Note: every value here is a machine-learned estimate of the named method's result; none was calculated or measured. Some random noise has been added.

Next is Au(111) on TiSi$_2$(001) (C49 type) with 5.1e14 chromium atoms per square centimetre where the two meet (remark: not checked against measurements), where estimated DFT (r2SCAN) puts the work of separation at 2.3 J/m^2.
Result for Ir(001) on fluorite-structured CaF$_2$(111) with 6.9e14 nitrogen atoms per square centimetre trapped beneath the film (remark: not checked against measurements), estimated DFT (r2SCAN) level, work of separation after relaxation: about 0.2 J/m^2.
The short answer is that the estimated hybrid DFT (HSE06) pairing energy (positive = bound) for neutral defects for Mg incorporated on the Ga sublattice adjacent to Cr incorporated on the Ga sublattice (Mg<sub>Ga</sub>–Cr<sub>Ga</sub>) in InGaZnO<sub>4</sub> (No. 10, atomically ordered alloy) is 1.3 eV.
In the case of the V(110)/lithium niobate-structured LiTaO$_3$(10$\bar{1}$0) junction incorporating aluminum at a coverage of 0.59 ML (remark: not checked against measurements), the work of adhesion (energy per area to part the interface into relaxed surfaces, leaving the impurity where the energy is lower) from estimated DFT (r2SCAN) is 1.2 J/m^2.
